Sr3LaP3 [P321, #150] was studied in ML-r2SCAN+rVV10 and r2SCAN, where its averaged LO-phonon energy E_LO equals 30.4 meV.
orthorhombic KH2PO4 was studied in ML-r²SCAN, where its averaged LO-phonon energy E_LO equals 66.4 meV.
Within ML-r2SCAN+U, MgCo3MnO8 [C2, #5] is found to have an averaged LO-phonon energy E_LO of 68.6 meV.
Within ML-r²SCAN, ZnGa2Se3S [P1, #1] is found to have an averaged LO-phonon energy E_LO of 32.1 meV.
Within ML-r2SCAN+rVV10 and r2SCAN, BaCa4Se5 [R-3m] is found to have an averaged LO-phonon energy E_LO of 29.7 meV.
Within ML-r²SCAN, MgZn3Sb4Br4O8 [P2_1/m, #11] is found to have an averaged LO-phonon energy E_LO of 35.0 meV.
Sr2ZnCdAs2O [P6_3/mmc, #194] was studied in ML-r²SCAN, where its averaged LO-phonon energy E_LO equals 29.7 meV.
Ga2TeS2 [Pbam, #55] was studied in ML-r2SCAN+rVV10 and r2SCAN, where its averaged LO-phonon energy E_LO equals 30.9 meV.
TaPtAl [F-43m, #216] was studied in ML-r²SCAN, where its averaged LO-phonon energy E_LO equals 31.7 meV.
Ca4TeSe3 [R3m] was studied in ML-r²SCAN, where its averaged LO-phonon energy E_LO equals 32.2 meV.
SrCa9Mg5Ge2O19 [Pmm2, #25] was studied in ML-r²SCAN, where its averaged LO-phonon energy E_LO equals 63.6 meV.
Within ML-r2SCAN+rVV10 and r2SCAN, Cs2AgBi [Cmcm, #63] is found to have an averaged LO-phonon energy E_LO of 12.0 meV.
Within ML-r²SCAN, SrSnBaSe3 [Cmcm, #63] is found to have an averaged LO-phonon energy E_LO of 17.1 meV.
Within ML-r²SCAN, Tl2ZnB2O5 [C2/c, #15] is found to have an averaged LO-phonon energy E_LO of 32.6 meV.
Mg2As2O7 [P-1, #2] was studied in ML-r²SCAN, where its averaged LO-phonon energy E_LO equals 67.2 meV.
Within ML-r²SCAN, Y4Co4O11 [Pm, #6] is found to have an averaged LO-phonon energy E_LO of 57.6 meV.